A fitted model's guesses (not calculations):

cubic H2Be (Pn-3m) was studied in ML-r2SCAN+rVV10, where its estimated band gap E_g equals 4.86 eV. Ra6ZnAs2 (Im-3) was studied in ML-r2SCAN+D4, where its estimated band gap E_g equals 0.00 eV. Within ML-r²SCAN, orthorhombic Fe4ZnVAcH3O12 (Iba2) is found to have an estimated band gap E_g of 0.46 eV. tetragonal NbBaLiO4 (P4122) was studied in ML-r2SCAN+U, where its estimated band gap E_g equals 4.12 eV.